Estimates, from a fitted model

For each compound: ML-estimated bandgap [electronvolts]; ML-estimated thermal conductivity [W/(m K)]; ML-estimated volume per atom [Å^3]
LaBe2B5O11 = 7.3 5.6 10.09
H3SCCl3 (space group No. 14) = 4.5 1.52 17.19
Ba8Al10In12O41 = 3.5 2.77 13.57
Na2Y2B2S7 = 3.1 1.55 21.4
Lu0.94Er0.06PO4 (space group No. 141) = 8.6 8.1 11.55
HgCl0.01F0.99 = 2.7 1.16 18.42
Ni0.99Fe0.01O = 3.8 23.8 9.08
Rb3NaIn4Cu3Te11 = 1.0 0.53 33.7
Ru(SiP)3 = 1.8 11.0 16.23
CaGa2B2O7 = 5.4 4.13 11.36
PdMn0.47Ba0.47O2 (space group No. 74) = 1.0 3.21 13.84
Y4OsCl0.1Br3.9 = 0.75 1.03 28.3
HC2N2.1P0.9 = 4.9 8.5 11.80
Sb2Te2.71S0.29 = 0.38 0.94 31.4
N0.03Os0.97Sb2 = 0.24 7.8 21.0
CuS0.8Se0.2O4 = 2.7 2.56 11.58
Cs0.02ReLi4.98O6 = 2.8 2.70 8.71
Ca2.4Ce1.6Bi3 = 0.24 1.32 32.6
Eu2ZrCu2S5 = 1.3 1.38 20.7
La4BrCl3O4 = 5.5 2.61 19.67
Al1.6Co0.4O3 = 3.9 8.6 8.96
Be3Sb1.6O0.4 = 0.62 9.5 15.29
LiIn3S5 = 2.4 2.05 21.3
Tm0.98Er0.02BiV2O8 (space group I41/amd) = 2.7 2.67 13.64